Surrogate-model predictions

{"compound": "Fm-3m Ir2P(110)/C2/m As2Te3(201) interface", "method": "ML-r²SCAN+rVV10", "remark": "this method failed a lab check: work of separation", "work of separation [J/m²]": 1.57}
{"compound": "Pm-3m Ti3InN(111)/R3m ZrCl2(0001) interface", "method": "ML-r²SCAN+rVV10", "remark": "this method failed a lab check: work of separation", "work of separation [J/m²]": 0.31}
{"compound": "P4/mmm FePt(101)/F-43m GaN(110) interface", "method": "ML-r²SCAN+rVV10", "remark": "this method failed a lab check: work of separation", "work of separation [J/m²]": 2.26}
{"compound": "Fm-3m HfN(100)/I-43m Ca4Al6O13(100) interface", "method": "ML-r²SCAN+rVV10", "remark": "this method failed a lab check: work of separation", "work of separation [J/m²]": 2.44}
{"compound": "P21/c MoO2(10-1) on Pnma PdGe(011)", "method": "ML-r²SCAN+rVV10", "work of separation [J/m²]": 0.96}
{"compound": "Pm-3m TbHg(100)/Pnma NiSi(001) interface", "method": "ML-r²SCAN+rVV10", "work of separation [J/m²]": 3.5}
{"compound": "P-3m1 Cs2PtC2(11-20)/P4_12_12 SiO2(001) interface", "method": "ML-r²SCAN+rVV10", "work of separation [J/m²]": 2.11}
{"compound": "Fm-3m SrF2(111)/Fm-3m CsF(100) interface", "method": "ML-r²SCAN+rVV10", "work of separation [J/m²]": 0.27}
{"compound": "Fm-3m TaC(100)/I-4 Ni3P(100) interface", "method": "ML-r²SCAN+rVV10", "work of separation [J/m²]": 2.93}
{"compound": "C2/c Ta2O5(100)/Fd-3m ZnAl2O4(111) interface", "method": "ML-r²SCAN+rVV10", "work of separation [J/m²]": 2.27}
{"compound": "Fm-3m Ag(111)/F-43m GaN(110) interface", "method": "ML-r²SCAN+rVV10", "remark": "this method failed a lab check: work of separation", "work of separation [J/m²]": 1.27}
{"compound": "P6/mmm LaGa2(0001)/Cmc2_1 Si2N2O(100) interface", "method": "ML-r²SCAN+rVV10", "remark": "this method failed a lab check: work of separation", "work of separation [J/m²]": 4.01}
{"compound": "P-4m2 AlInP2(100) [zincblende (110)]/Cmc2_1 Ag5SbS4(010) interface", "method": "ML-r²SCAN+rVV10", "work of separation [J/m²]": 0.9}
{"compound": "Pm-3m LaCd(110)/P4_2/mnm RuO2(101) interface", "method": "ML-r²SCAN+rVV10", "work of separation [J/m²]": 3.19}
{"compound": "P-3m1 Sc2C(01-11)/P-62m SrAs(10-10) interface", "method": "ML-r²SCAN+rVV10", "remark": "this method failed a lab check: work of separation", "work of separation [J/m²]": 1.53}
{"compound": "R-3c LaCuO3(01-12) on Pbam Ru5Si3(110)", "method": "ML-r²SCAN+rVV10", "work of separation [J/m²]": 4.07}